| compound | space group | method | imaginary part of the interband dielectric function at 0.5 eV |
|---|---|---|---|
| Er4Al7Si5 | I4/mmm, tetragonal | ML-DFT-r2SCAN | 75 |
| Yb3RuAl3Ga2 | P-62m, hexagonal | ML-DFT-r2SCAN | 78 |
| Y4Sc2CoBiIr5 | P-6m2 | ML-DFT-r2SCAN | 57 |
| NbV2Cr | P4/mmm, tetragonal | ML-DFT-r2SCAN | 81 |
| Mg3PtSn | C2/m, monoclinic | ML-DFT-r2SCAN | 58 |
| Pt2Ti4N3 | P-3m1, trigonal | ML-DFT-r2SCAN | 84 |
| Hf4Sc3Si4IrRu2 | P4mm | ML-DFT-r2SCAN | 36 |
| W2RuIr5 | Pmm2 | ML-DFT-r2SCAN | 57 |
| YGaNi4 | F-43m, cubic | ML-DFT-r2SCAN | 83 |
| NiRhPd | Cm, monoclinic | ML-DFT-r2SCAN | 138 |
| Cu4PdAl2 | Immm, orthorhombic | ML-DFT-r2SCAN | 74 |
| Ca8MgZn2 | C2/m, monoclinic | ML-DFT-r2SCAN | 85 |
| AuNbTi2 | Fm-3m | ML-DFT-r2SCAN | 84 |
| BaIn6Sn | P4/mmm, tetragonal | ML-DFT-r2SCAN | 64 |
| Ti8Cr2Co | C2/m, monoclinic | ML-DFT-r2SCAN | 70 |
| TiInZn2 | F-43m | ML-DFT-r2SCAN | 25 |